Machine-learning estimates, not calculations

TaSe3 (10-1)/WP2 (010) was studied in ML-r2SCAN+rVV10, where its work of separation equals 0.3 J/m².
Within ML-r2SCAN+rVV10, P63/mmc Tb(0001) on Fm-3m SrS(100) (remark: this method failed a lab check: work of separation) is found to have a work of separation of 0.8 J/m².
Within ML-r2SCAN+rVV10, I4/mcm CoSn2(101) on Pnma YAlO3(100) (remark: this method failed a lab check: work of separation) is found to have a work of separation of 0.8 J/m².
ScSi (010)/Pd (100) was studied in ML-r2SCAN+rVV10, where its work of separation equals 4 J/m².
SrTl (110)/SrMg (100) was studied in ML-r2SCAN+rVV10, where its work of separation equals 1.2 J/m².
Within ML-r2SCAN+rVV10, YGe (001)/ZrAl3 (001) is found to have a work of separation of 1.8 J/m².
Mg (0001)/GaAs (111)A was studied in ML-r2SCAN+rVV10 (remark: this method failed a lab check: work of separation), where its work of separation equals 1.1 J/m².
Pm-3m BaMoO3(100) on Fd-3m Si(100) was studied in ML-r2SCAN+rVV10 (remark: this method failed a lab check: work of separation), where its work of separation equals 2.7 J/m².
MnPd (001)/Al5C3N (0001) was studied in ML-r2SCAN+rVV10 (remark: this method failed a lab check: work of separation), where its work of separation equals 1.8 J/m².
Within ML-r2SCAN+rVV10, BaNiO3 (10-10)/GaSb (110) is found to have a work of separation of 0.3 J/m².
Within ML-r2SCAN+rVV10, I4/mmm In(001) on R-3m Y2C(0001) is found to have a work of separation of 2.2 J/m².
CuS2 (110)/LaCuOSe (102) was studied in ML-r2SCAN+rVV10 (remark: this method failed a lab check: work of separation), where its work of separation equals 0.7 J/m².
Within ML-r2SCAN+rVV10, PrHg (111)/Pa (101) is found to have a work of separation of 2.4 J/m².
Within ML-r2SCAN+rVV10, Ti2N (110)/CaCl2 (010) (remark: this method failed a lab check: work of separation) is found to have a work of separation of 0.8 J/m².
Within ML-r2SCAN+rVV10, P4/mmm FePt(001) on P6/mmm TiB2(0001) is found to have a work of separation of 6 J/m².
Within ML-r2SCAN+rVV10, NbAs (001)/Cr5B3 (001) is found to have a work of separation of 5.3 J/m².
Within ML-r2SCAN+rVV10, Pd3B (001)/MoC (11-20) is found to have a work of separation of 3.4 J/m².
Pd4S (100)/Pd3Te2 (021) was studied in ML-r2SCAN+rVV10, where its work of separation equals 2.5 J/m².
LaPb3 (110)/CsH (110) was studied in ML-r2SCAN+rVV10 (remark: this method failed a lab check: work of separation), where its work of separation equals 0.6 J/m².
Within ML-r2SCAN+rVV10, HfTe3 (001)/Ca3Ti2O7 (100) (remark: this method failed a lab check: work of separation) is found to have a work of separation of 0.5 J/m².
P63/mmc Zr(10-10) on P63/m Nb3S4(10-10) was studied in ML-r2SCAN+rVV10, where its work of separation equals 2.6 J/m².
Within ML-r2SCAN+rVV10, Tb (10-10)/TaN (11-20) (P-6m2) is found to have a work of separation of 3.6 J/m².
Within ML-r2SCAN+rVV10, Zr (0001)/NbO (100) is found to have a work of separation of 4.1 J/m².
BaAg2 (011)/CaH2 (001) was studied in ML-r2SCAN+rVV10 (remark: this method failed a lab check: work of separation), where its work of separation equals 1.1 J/m².